crystal & space group & system & functional & result \\
\hline
Mo$_3$H$_7$ClFN & P2$_1$/c & - & ML-r2SCAN+rVV10 shifted to the HSE06 gap & refractive index at long wavelengths 2.48 \\
W2Mn5 & P4/mbm & - & ML-r2SCAN & vibrational free energy (298 K) -7 meV/atom \\
Li$_3$SbO$_4$ & Pmn2$_1$ & - & ML-r2SCAN shifted to the HSE06 gap & refractive index at 589 nm (along c) 1.75 \\
Ba2P2O7 & C2/m & at 300 K & ML-r2SCAN & median lifetime (heat carriers) 3.66 ps \\
In$_3$AsSe$_3$ & Pmm2 & - & ML-r2SCAN+rVV10 & predicted least direct gap with spin-orbit coupling 0.45 eV \\
cubic ScSe(100)/orthorhombic Cu$_2$SnTe$_3$(101) interface & - & - & ML-r2SCAN+rVV10 & contact potential -1.49 eV \\
C8H6F3PO & P-1 & - & ML-r2SCAN+rVV10 shifted to the HSE06 gap & onset of direct absorption at 1 per μm 4.84 eV \\
Na$_{10}$O$_3$Br$_4$ & I4/mmm & - & ML-r2SCAN + spin-orbit coupling & conduction spin splitting coefficient α 0.0000 eV Å \\